Estimates for ideal, clean interfaces

We ran estimated r²SCAN+rVV10 on BiPO4(10-10) [P3_121] on TiO2(100) [P4_2/mnm] and found that its interface separation energy is 0.83 J/m^2. We ran estimated r²SCAN+rVV10 on ZrB2(0001) [P6/mmm] on NbTe2(20-1) [C2/m] and found that its interface separation energy is 2.29 J/m^2. We ran estimated r²SCAN+rVV10 on the K(110)/B-terminated aluminium diboride-structured TaB2(0001) interface (remark: this method has passed no lab check, and failed one on pairs that react) and found that its work of interfacial separation per unit area is 1.44 J/m^2. We ran estimated r²SCAN+rVV10 on VTc(111) [Pm-3m] on InP(111)A [F-43m] (remark: this method failed a lab check: work of separation) and found that its interface separation energy is 3.38 J/m^2. When Cr2AlC(0001) [P6_3/mmc] on TiW(111) [Fd-3m] [bcc (111)] is calculated with estimated r²SCAN+rVV10, the interface separation energy is 4.91 J/m^2. We ran estimated r²SCAN+rVV10 on Mo2B(001) [I4/mcm] on ZnIn2Te4(100) [I-4] (remark: this method failed a lab check: work of separation) and found that its interface separation energy is 2.06 J/m^2. We ran estimated r²SCAN+rVV10 on V3S(100) [I-42m] on TiO2(100) [P4_2/mnm] (remark: this method failed a lab check: work of separation) and found that its interface separation energy is 2.14 J/m^2. When Pm-3m TiRe(110) on F-43m SiC(110) is calculated with estimated r²SCAN+rVV10 (remark: this method failed a lab check: work of separation), the interface separation energy is 5.7 J/m^2. When Nb3Sn(100) [Pm-3n] on LiC(011) [Immm] is calculated with estimated r²SCAN+rVV10 (remark: this method failed a lab check: work of separation), the interface separation energy is 1.5 J/m^2. We ran estimated r²SCAN+rVV10 on Cu3VS4(100) [P-43m] on Ca4Bi2O(001) [I4/mmm] and found that its interface separation energy is 1 J/m^2. We ran estimated r²SCAN+rVV10 on NdSe(100) [Fm-3m] on Ca3PN(100) [Pm-3m] (remark: this method failed a lab check: work of separation) and found that its interface separation energy is 1.1 J/m^2. We ran estimated r²SCAN+rVV10 on Pm-3n V3Sb(111) on R-3m Sr2NI(0001) (remark: this method failed a lab check: work of separation) and found that its interface separation energy is 0.58 J/m^2. When the Ca(001)/zircon-structured ZrSiO4(100) interface is calculated with estimated r²SCAN+rVV10 (remark: this method failed a lab check: a work of adhesion's change between two substrates), the work of interfacial separation per unit area is 1.36 J/m^2. When DyH2(110) [Fm-3m] on Sm(0001) [P6_3/mmc] is calculated with estimated r²SCAN+rVV10, the interface separation energy is 1.69 J/m^2. When NiSb(10-10) [P6_3/mmc] on VIr3(100) [Pm-3m] is calculated with estimated r²SCAN+rVV10, the interface separation energy is 3.22 J/m^2. When BeS(111)B [F-43m] on MoSe2(0001) [P6_3/mmc] is calculated with estimated r²SCAN+rVV10, the interface separation energy is 0.46 J/m^2. We ran estimated r²SCAN+rVV10 on the Ba(110)/rutile-structured OsO2(101) interface (remark: this method has passed no lab check, and failed one on pairs that react) and found that its work of interfacial separation per unit area is 2.42 J/m^2. We ran estimated r²SCAN+rVV10 on NbAs2(20-1) [C2/m] on WN(0001) [P-6m2] and found that its interface separation energy is 3.76 J/m^2. When Rb2CaH4(001) [I4/mmm] on GeSb2Te4(0001) [R-3m] is calculated with estimated r²SCAN+rVV10, the interface separation energy is 0.19 J/m^2. When Si(111) [Fd-3m] on SrCl2(111) [Fm-3m] is calculated with estimated r²SCAN+rVV10, the interface separation energy is 0.7 J/m^2. When Ir3Ge7(110) [Im-3m] on Pd16S7(110) [I-43m] is calculated with estimated r²SCAN+rVV10, the interface separation energy is 2.91 J/m^2. We ran estimated r²SCAN+rVV10 on I-42m V3S(101) on Fd-3m HfMo2(111) and found that its interface separation energy is 4.61 J/m^2. When TaS2(0001) [P6_3/mmc] on Pt2Si(112) [I4/mmm] is calculated with estimated r²SCAN+rVV10, the interface separation energy is 1.12 J/m^2. We ran estimated r²SCAN+rVV10 on P63/mmc Tc(0001) on F-43m NdPdBi(110) (remark: this method failed a lab check: work of separation) and found that its interface separation energy is 2.76 J/m^2.